Estimates, from a fitted model

Table. ML-estimated lattice constant a [Å].
F6Li2Sn [P321], 5.613
ErAgAs2 [P4/nmm], 3.969
tetragonal Li0.02Ag0.98InSe2 [I-42d], 6.130
tetragonal Ba2Cu3O2P2 [I4/mmm], 4.131
Cs3As10W2S [I4/mmm], 9.58
tetragonal AsBaCoF [P4/nmm], 4.130
cubic BLi2Rh [F-43m], 6.213
ScNbSi [P63/mmc], 4.585
cubic Sc0.87CoFe0.97Ni0.03 [F-43m], 6.40
tetragonal AsEuFe2P [I4/mmm], 3.932
trigonal AgAs2TmZn [P-3m1], 4.197
Ga3Si0.75Ge0.25H0.75 [I4/mcm], 9.08
tetragonal Bi2BrO4Sc [P4/mmm], 3.781
hexagonal Ti5Si2.18Ga0.82 [P63/mcm], 7.82
hexagonal LuSn2 [P6/mmm], 4.564
rhombohedral I3Sc [R-3], 6.89
Nd4CoSe6O [P63mc], 9.26
trigonal Ga2O14Pb3Ru4 [P321], 8.67
cubic Cd0.9Ga0.1N [Fm-3m], 8.22
tetragonal Sn2SrZn2 [I4/mmm], 4.567
hexagonal Cl3CrK [P63mc], 7.49
cubic CoPr4Si [F-43m], 11.66
cubic Mn3S4 [I-43d], 8.83
cubic Nd0.4Gd1.6O3 [Ia-3], 11.09
cubic GeRhTa [F-43m], 5.952
tetragonal NaSn4Ru0.9Co0.1 [I4/mcm], 7.98
trigonal C4Ga4Hf [P-3m1], 3.471
tetragonal Cu0.89Ag0.11InTe2 [I-42d], 6.217
tetragonal As4Ga2OSr2Ti2 [I4/mmm], 4.244
tetragonal CuGeHfN [P4/nmm], 3.401
tetragonal CeOPS2 [P4/nmm], 5.731
Ge0.69Si0.31O2 [P3221], 5.130